Crystal  Space group  System  Theory  Remark  Result
C₃H₈CoBr₂O₆  P2₁2₁2₁, orthorhombic  -  ML-r²SCAN+U+rVV10  -  estimated band gap 3.5 eV
1L ZrNCl in contact with RuAl(110)  -  -  ML-r²SCAN+rVV10  -  unrelaxed work of separation 0.4 J/m²
Zn₂GaSbN₄  Pmn2₁, orthorhombic  indium on the gallium site  an ML model of the study of a defect (r²SCAN, against HSE06's band edges)  further charges may be stable  defect's formation energy in mid-gap, under the growth that favours it 0.4 eV
ordered CuSe₀.₇₅S₀.₂₅  Ibam, orthorhombic  -  ML-r²SCAN+rVV10  -  shear modulus 15 GPa
AlGaMo₃N  Cm, monoclinic  -  ML-r2SCAN  -  energy of formation -0.3 eV per atom
1L ZrNCl in contact with VTe₂  -  -  ML-r²SCAN+rVV10  -  unrelaxed work of separation 0.2 J/m²
C₆H₁₅ClN₂S  P-1, triclinic  -  ML-r²SCAN+rVV10  -  estimated band gap 4.0 eV
ZrO₂ with a crystalline HfTi metal gate, with 4.5 O/nm² at the interface  -  -  ML-r2SCAN  a learned potential made the glass  unrelaxed work of separation 4.1 J/m²
V₄SiC₂As  P-6m2, hexagonal  -  ML-r2SCAN  -  plasma frequency 3.8 eV
Ac₄Bi₃Te  I4/mmm, tetragonal  -  ML-PBEsol  -  shear modulus 27 GPa
amorphous SiO₂/HfO₂ with a mixed-oxide dipole layer (50% Cs, 50% Na)  -  -  ML-r2SCAN  a learned potential made the glass; this method failed a lab check; the HfO2 is largely crystalline  threshold shift -2.05 V
alpha-HfW₂O₈  -  niobium on the tungsten site  ML-r²SCAN with HSE06 band edges  further charges may be stable  transition level above valence band (0/-1) 1.5 eV
junction between SrHf₀.₅Sn₀.₅O₃ and NaNbO₃, strained to SrTiO₃ (001)  -  -  an ML model of a dielectric-dependent hybrid+SOC  this method failed a lab check  electron barrier from the first layer into the second -3.1 eV
junction between KNbO₃ and LaAl₀.₅Sc₀.₅O₃, strained to KNbO₃ (001)  -  -  an ML model of a dielectric-dependent hybrid+SOC  this method failed a lab check  hole barrier from the first layer into the second 0.1 eV
YAgAuIn  F-43m, cubic  -  ML-r2SCAN  -  bulk modulus 95 GPa
HfSiO₄ with a crystalline Tc₃Pt metal gate, with 4.5 O/nm² at the interface  -  -  ML-r2SCAN  a learned potential made the glass; this method failed a lab check  effective work function 5.3 eV